Estimates, from a fitted model

ML-estimated band gap energy [electronvolts]:
V4YSe8 = 0.22
SnSe0.01S1.99 = 2.2
Cr21Rb4O25 = 1.6
Ni2Zr3Ca7N10 = 1.5
Sc2ZnO4 = 5.1
HSrCl3 = 7.3
Ba0.99Eu0.01Al4O7 = 6.2
Sr3MnRe2O11 = 2.0
YbBiP2O8 = 3.5
GaScO3 = 4.9
cadmium germanium nitride = 2.2
RbPS6 = 2.9
TlCeSe2 = 1.6
BP0.25V0.75Te2O8 = 2.7
Mg2Li2Ba2Si2N6 = 3.5
Si0.75Nb2Sn0.25Te4 = 0.24